Q: What does ML-r²SCAN give for monoclinic CaMg2In2N4 (space group Cm)?
A: The effective mass (holes) is 1.5 m0.

Task: estimate the ML-r²SCAN result for cubic MoS7F48 (space group Im-3m).
Answer: effective mass (holes) 25 m0

Q: What does ML-r²SCAN give for Eu2BN2Br (space group R-3m)?
A: The effective mass (holes) is 20 m0.

Task: estimate the ML-r²SCAN+rVV10 result for orthorhombic HfGe11S24 (space group Cmc21).
Answer: effective mass (holes) 3.1 m0

Task: estimate the ML-r²SCAN+rVV10 result for monoclinic RbZnInAs2 (space group C2/m).
Answer: effective mass (holes) 0.6 m0

Task: estimate the ML-r²SCAN+rVV10 result for monoclinic C8H12HgN2S2 (space group C2/c).
Answer: effective mass (holes) 4 m0

Q: What does ML-r²SCAN give for tetragonal CaZrN2 (space group P4/nmm)?
A: The effective mass (holes) is 0.6 m0.

Q: What does ML-r²SCAN+rVV10 give for monoclinic C4H6O7Sr (space group P21)?
A: The effective mass (holes) is 8 m0.

Task: estimate the ML-r²SCAN+rVV10 result for tetragonal Na5S2Br (space group I4/mcm).
Answer: effective mass (holes) 2.3 m0

Q: What does ML-r²SCAN+U give for triclinic NpV6Hg2Bi6O25 (space group P-1)?
A: The effective mass (holes) is 11 m0.

Q: What does ML-r²SCAN give for triclinic K4Nb2Po2Se2O17 (space group P1)?
A: The effective mass (holes) is 4 m0.

Q: What does ML-r²SCAN+rVV10 give for monoclinic Fr9Cs3K8Rb4As8 (space group P21)?
A: The effective mass (holes) is 3.1 m0.

Q: What does ML-r²SCAN+rVV10 give for trigonal Te20H19NO4Se (space group P31)?
A: The effective mass (holes) is 1.9 m0.

Task: estimate the ML-r²SCAN+U result for NiSn2O5 (space group Pmn21).
Answer: effective mass (holes) 6 m0

Q: What does ML-r²SCAN give for monoclinic Rb3KZn2Ge2 (space group Pm)?
A: The effective mass (holes) is 1.7 m0.

Q: What does ML-r²SCAN+rVV10 give for KRe3GeAs4 (space group P63mc)?
A: The effective mass (holes) is 0.9 m0.

Task: estimate the ML-r²SCAN+rVV10 result for triclinic Fr2Tl4IBrO2 (space group P-1).
Answer: effective mass (holes) 1.5 m0

Task: estimate the ML-r²SCAN+U result for monoclinic Mg14ZnMnO16 (space group C2/c).
Answer: effective mass (holes) 12 m0

Q: What does ML-r²SCAN+rVV10 give for monoclinic SrTlAlSe4 (space group P21/m)?
A: The effective mass (holes) is 0.7 m0.

Q: What does ML-r²SCAN+rVV10 give for C13H17BrN2O (space group P-1)?
A: The effective mass (holes) is 9 m0.

Q: What does ML-r²SCAN give for triclinic LiH3As2O7 (space group P-1)?
A: The effective mass (holes) is 14 m0.

Task: estimate the ML-r²SCAN+U result for monoclinic AgVO(RuO4) (space group C2/c).
Answer: effective mass (holes) 2.2 m0

Task: estimate the ML-r²SCAN result for orthorhombic Li2ScSbS4 (space group Imma).
Answer: effective mass (holes) 0.5 m0

Task: estimate the ML-r²SCAN result for cubic KSr4B3N6 (space group Im-3m).
Answer: effective mass (holes) 1.1 m0